Predictions of a model fitted to DFT:

Within ML-r²SCAN, Mg4MnNb4NiMo2 (space group #160) is found to have an unscreened plasma frequency of 2.6 eV. NiLa6Pt4 (space group #139) was studied in ML-r²SCAN, where its Drude plasma frequency calculated with r2SCAN equals 3.5 eV. ZnHf (space group #129) was studied in ML-r²SCAN, where its unscreened plasma frequency equals 4.9 eV. Within ML-r²SCAN, YV2Co10 (space group P4/mmm) is found to have an unscreened plasma frequency of 2.7 eV. Within ML-r²SCAN, Mn2AuGa (space group #139) is found to have an unscreened plasma frequency of 4.5 eV. Ca2CoZn4Ge2 (space group #139) was studied in ML-r²SCAN, where its unscreened plasma frequency equals 3.1 eV. BaSc3Nb6InC4N3 (space group P-3m1) was studied in ML-r²SCAN, where its unscreened plasma frequency equals 3.0 eV. Sr9In8Co4P4Rh8 (space group #8) was studied in ML-r²SCAN, where its unscreened plasma frequency equals 1.9 eV. Within ML-r²SCAN, MgAlNiSnPd4 (space group #121) is found to have an unscreened plasma frequency of 5.5 eV. Within ML-r²SCAN, BaPd6In4 (space group #187) is found to have an unscreened plasma frequency of 3.9 eV. Within ML-r²SCAN, Nb4SeSn2 (space group #55) is found to have an unscreened plasma frequency of 2.7 eV. Within ML-r²SCAN, Y3VPd12 (space group #229) is found to have an unscreened plasma frequency of 3.2 eV. Within ML-r²SCAN, SrIrPdNi2 (space group #129) is found to have an unscreened plasma frequency of 3.5 eV. Within ML-r²SCAN, Y2Zn3Ni3Te18 (space group #54) is found to have an unscreened plasma frequency of 1.6 eV. Within ML-r²SCAN, Co2NbPd2 (space group #127) is found to have an unscreened plasma frequency of 2.9 eV. Within ML-r²SCAN, Pd3IrO (space group Cmcm) is found to have an unscreened plasma frequency of 3.7 eV. Within ML-r²SCAN, Sr3Ta4O12 (space group #204) is found to have an unscreened plasma frequency of 3.8 eV. Within ML-r²SCAN, ZrNb3Ni7Ge6P7 (space group #129) is found to have an unscreened plasma frequency of 2.5 eV. TiMn7Ni8Sb8 (space group #216) was studied in ML-r²SCAN, where its unscreened plasma frequency equals 3.6 eV. Within ML-r²SCAN, Ra4Ca2Ru2Se9O3 (space group #147) is found to have an unscreened plasma frequency of 1.2 eV. Sr3In2Se (space group #63) was studied in ML-r2SCAN+rVV10, where its unscreened plasma frequency equals 2.3 eV. Ba3LaSn12 (space group #162) was studied in ML-r²SCAN, where its unscreened plasma frequency equals 3.6 eV. Ca2AgAu (space group P21/m) was studied in ML-r²SCAN, where its unscreened plasma frequency equals 4.6 eV. Within ML-r²SCAN, MnFeSn8PtRh2 (space group #129) is found to have an unscreened plasma frequency of 3.3 eV.